Please note that all values here are machine-learned estimates of the indicated method's results, not actual calculations or measurements. Some random noise has been added.

ML-HSE06 binding energy (positive if they attract) (between neutral defects) for a vacancy of Sr next to Be on Ti's site in tetragonal SrTiO3 (I4/mcm): -1.0 eV.
When a single carbon atom replacing Si at the plane of contact between RuO2 and SiGe(001) (remark: an idealized interface) is treated with ML-r2SCAN, the interfacial dopant segregation energy is -0.7 eV.
If ML-HSE06 is used for Ca on Si's site next to O on Si's site in diamond cubic Si (Fd-3m), the resulting association energy (neutral pair from neutral constituents, > 0 is attractive) is about 3.87 eV.
ML-HSE06 | a defect pair of a W atom occupying a Zr lattice site and an Al atom occupying a Zr lattice site (W$_\text{Zr}$–Al$_\text{Zr}$) in monoclinic zirconia (P2$_1$/c) | binding energy (positive if they attract) (between neutral defects) | about 1.8 eV
